At the ML-HSE06 hybrid DFT level, interstitial O in MgZr2O5 (Cmcm) (remark: further charges may be stable) shows an E_c − ε(+1/0) of 5.07 eV.
According to ML-DD-RSH-CAM, Se on Si's site in SiSe2 (I-42d) (remark: further charges may be stable) has an E_c − ε(+1/0) of 2.71 eV.
According to ML-r2SCAN with HSE06 band edges, the La_{Hg} defect in orthorhombic Cu2HgGeS4 (Pmn2_1, #31) (remark: further charges may be stable) has an E_c − ε(+1/0) of 0.00 eV.
At the ML-r2SCAN with HSE06 band edges level, the Dy_{Sr} defect in orthorhombic Ba2SrO3 (barium strontium oxide) (Immm, #71) (remark: further charges may be stable; 4f levels left out) shows an E_c − ε(+1/0) of 0.00 eV.
According to ML-DD-RSH-CAM, Fe on Na's site in NaPbB5O9 (P21/c) (remark: further charges may be stable) has an E_c − ε(+1/0) of 2.27 eV.
According to ML-r2SCAN with HSE06 band edges, the V_{C} defect in rhombohedral tin monocarbide (SnC) (R3m, #160) (remark: further charges may be stable) has an E_c − ε(+1/0) of 0.26 eV.
According to ML-r2SCAN with HSE06 band edges, F on O's site in MgPt3O6 (Cmmm) (remark: further charges may be stable) has an E_c − ε(+1/0) of 0.66 eV.
At the ML-DD-RSH-CAM level, the Mo_{Mg} defect in orthorhombic Mg4Mo6O15 (magnesium molybdenum oxide) (Fmm2, #42) (remark: further charges may be stable) shows an E_c − ε(+1/0) of 0.81 eV.
At the ML-HSE06 hybrid DFT level, Ga on Si's site in Cd3SiO5 (P4/nmm) (remark: further charges may be stable) shows an E_c − ε(+1/0) of 2.06 eV.
At the ML-HSE06 hybrid DFT level, As on Zn's site in ZnGeAs2 (I-42d) (remark: further charges may be stable) shows an E_c − ε(+1/0) of 0.18 eV.
At the ML-HSE06 hybrid DFT level, interstitial B in FrNa2BO3 (Pmmn) (remark: further charges may be stable) shows an E_c − ε(+1/0) of 1.34 eV.
According to ML-r2SCAN+rVV10 with HSE06 band edges, the Sn_{In} defect in tetragonal ordered In0.75Al0.25Sb (I-42m, #121) (remark: further charges may be stable) has an E_c − ε(+1/0) of 0.00 eV.